Estimated by a model fitted to DFT

{"formula": "Pt₃Sn(111) in contact with NbB(010) (CrB type)", "xc": "ML-predicted r2SCAN+rVV10", "remark": "this method has passed no lab check, and failed one on pairs that react", "ideal work of separation [J/m²]": 4.24}
{"formula": "Ca₃PN(110) with an Ir₂Si(001) overlayer", "xc": "ML-predicted r2SCAN+rVV10", "remark": "this method failed a lab check: work of separation", "ideal work of separation [J/m²]": 2.21}
{"formula": "hexagonal GaN(0001)A with a CuS(0001) overlayer", "xc": "ML-predicted r2SCAN+rVV10", "remark": "this method failed a lab check: work of separation", "ideal work of separation [J/m²]": 1.95}
{"formula": "Cu₂ZnSnSe₄(001) with a TiAl(001) overlayer", "xc": "ML-predicted r2SCAN+rVV10", "remark": "this method failed a lab check: work of separation", "ideal work of separation [J/m²]": 3.74}
{"formula": "Al(110) with a ZrPtGe(100) overlayer", "xc": "ML-predicted r2SCAN+rVV10", "ideal work of separation [J/m²]": 2.97}
{"formula": "InTaO₄(111̄) with a GdTaO₄(111̄) overlayer", "xc": "ML-predicted r2SCAN+rVV10", "ideal work of separation [J/m²]": 2.16}
{"formula": "BaMg₂Bi₂(0001) with a FePd(101) overlayer", "xc": "ML-predicted r2SCAN+rVV10", "remark": "this method failed a lab check: work of separation", "ideal work of separation [J/m²]": 1.61}
{"formula": "CuAu(101) with a Ru(101̄0) overlayer", "xc": "ML-predicted r2SCAN+rVV10", "ideal work of separation [J/m²]": 3.7}
{"formula": "AlN(101̄0) with a MoP₂(010) overlayer", "xc": "ML-predicted r2SCAN+rVV10", "remark": "this method failed a lab check: work of separation", "ideal work of separation [J/m²]": 1.88}
{"formula": "Li(110) in contact with TaC(110) (rock salt type)", "xc": "ML-predicted r2SCAN+rVV10", "remark": "this method has passed no lab check, and failed one on pairs that react", "ideal work of separation [J/m²]": 2.88}
{"formula": "Rb₂Se(111) with a Sr₂Nb₅O₉(001) overlayer", "xc": "ML-predicted r2SCAN+rVV10", "remark": "this method failed a lab check: work of separation", "ideal work of separation [J/m²]": 0.39}
{"formula": "CdCl₂(0001) with a ZnSe(110) overlayer", "xc": "ML-predicted r2SCAN+rVV10", "ideal work of separation [J/m²]": 0.14}
{"formula": "KBr(100) with a Ti₃InN(100) overlayer", "xc": "ML-predicted r2SCAN+rVV10", "remark": "this method failed a lab check: work of separation", "ideal work of separation [J/m²]": 0.32}
{"formula": "ThRh₃(111) with a Zr(0001) overlayer", "xc": "ML-predicted r2SCAN+rVV10", "ideal work of separation [J/m²]": 4.4}
{"formula": "CdF₂(111) with a NbB₂(101̄1) overlayer", "xc": "ML-predicted r2SCAN+rVV10", "remark": "this method failed a lab check: work of separation", "ideal work of separation [J/m²]": 0.96}
{"formula": "MgF₂(101) with a Mg₂Sn(111) overlayer", "xc": "ML-predicted r2SCAN+rVV10", "ideal work of separation [J/m²]": 0.51}
{"formula": "P4/nmm ThOSe(001) on F-43m ScNiBi(100)", "xc": "ML-predicted r2SCAN+rVV10", "ideal work of separation [J/m²]": 0.99}
{"formula": "cubic ZnS(110) with a Ba₃SnO(100) overlayer", "xc": "ML-predicted r2SCAN+rVV10", "remark": "this method failed a lab check: work of separation", "ideal work of separation [J/m²]": 1.03}
{"formula": "AuSn(101̄0) with a Co₂Si(100) overlayer", "xc": "ML-predicted r2SCAN+rVV10", "ideal work of separation [J/m²]": 2.73}
{"formula": "I4/mmm Hf3Te2(001) on P-31c Ti3O(10-11)", "xc": "ML-predicted r2SCAN+rVV10", "ideal work of separation [J/m²]": 1.63}
{"formula": "I4/mmm BaO2(001) on I-42m Cu2CdSnS4(001)", "xc": "ML-predicted r2SCAN+rVV10", "ideal work of separation [J/m²]": 0.52}
{"formula": "ThNi₂(101̄1) with an Y₃Ge₄(001) overlayer", "xc": "ML-predicted r2SCAN+rVV10", "ideal work of separation [J/m²]": 2.72}
{"formula": "Cd(0001) on TiO2-ended SrTiO3(001) (cubic perovskite structure)", "xc": "ML-predicted r2SCAN+rVV10", "remark": "this method failed a lab check: a work of adhesion's change between two substrates", "ideal work of separation [J/m²]": 0.69}
{"formula": "In₄Te₃(010) with a MgF₂(110) overlayer", "xc": "ML-predicted r2SCAN+rVV10", "ideal work of separation [J/m²]": 0.27}